tetragonal C4GaTi6V5 (I4/mmm, no. 139) by ML-r2SCAN => ΔHf -0.60 eV atom⁻¹
rhombohedral Al2Mg3Se6 (R3, no. 146) by ML-HSE06 => ΔHf -1.21 eV atom⁻¹
Cu2CdSiS4 (Pmn21) by ML-r2SCAN => ΔHf -0.64 eV atom⁻¹
tetragonal Bi2PdTa4Zr2 (I4/mmm, no. 139) by ML-r2SCAN => ΔHf -0.16 eV atom⁻¹
tetragonal Au2Ca5In (I4/mcm, no. 140) by ML-r2SCAN => ΔHf -0.66 eV atom⁻¹
orthorhombic Al4Ce3Ge3Si3 (Pnma, no. 62) by ML-r2SCAN => ΔHf -0.51 eV atom⁻¹
hexagonal CaCu2 (P63/mmc, no. 194) by ML-r2SCAN => ΔHf -0.06 eV atom⁻¹
Sc2Pd2O7 (Fd-3m) by ML-HSE06 => ΔHf -1.91 eV atom⁻¹
monoclinic CsFeH7Mg (C2, no. 5) by ML-r2SCAN => ΔHf -0.20 eV atom⁻¹
hexagonal Al3Ni2U (P6/mmm, no. 191) by ML-r2SCAN => ΔHf -0.52 eV atom⁻¹
hexagonal Nb4NiSe8 (P63/mmc, no. 194) by ML-r2SCAN+rVV10 => ΔHf -0.95 eV atom⁻¹
Bi2TiSiO4N2 (Cmc21) by ML-HSE06 => ΔHf -1.59 eV atom⁻¹
monoclinic silver pyrovanadate (C2/c, no. 15) by ML-r2SCANh => ΔHf -1.50 eV atom⁻¹
monoclinic Co2Nb4PtSe12 (C2/m, no. 12) by ML-r2SCAN+rVV10 => ΔHf -0.75 eV atom⁻¹
Ba2Pd6InAs (R-3m) by ML-r2SCAN => ΔHf -0.66 eV atom⁻¹
monoclinic Al3PdY3 (C2/m, no. 12) by ML-r2SCAN => ΔHf -0.63 eV atom⁻¹